Within ML-r2SCAN, CuFeGe2 in I4/mmm, tetragonal is found to have an elastic constant C44 of 52 GPa.
Within ML-r2SCAN, BaCa4Co3RuSb4Sr9 in P4mm, tetragonal is found to have an elastic constant C44 of 20 GPa.
Within ML-r2SCAN, CaO8Te3 in P4_2/m, tetragonal is found to have an elastic constant C44 of 34 GPa.
MgMnGe(AsO4)3 in Cc was studied in ML-PBEsol+U, where its elastic constant C44 equals 48 GPa.
Within ML-r2SCAN, IrPdY in Imma, orthorhombic is found to have an elastic constant C44 of 77 GPa.
C10H12CuAs2O8S2 in P2_1/c, monoclinic was studied in ML-r²SCAN+rVV10, where its elastic constant C44 equals 10 GPa.
Within ML-r²SCAN+U, Ba4MnMo3O12 in Im-3m, cubic is found to have an elastic constant C44 of 89 GPa.
Within ML-r²SCAN+U, NiWOF2 in P4/mmm is found to have an elastic constant C44 of 30 GPa.